C18H20N2S2 [P-1] | ML-r2SCAN+rVV10 | electron effective mass m*: 3.8 mₑ